(001) intermetallic Sc2Zr2Zn surface in I4/mmm, #139
functional: ML-r2SCAN
surface formation energy: 1.32 J m⁻²

silver cadmium indium selenide AgCd2InSe4 in Aem2, #39, (001) slab
functional: ML-r2SCAN
surface formation energy: 0.35 J m⁻²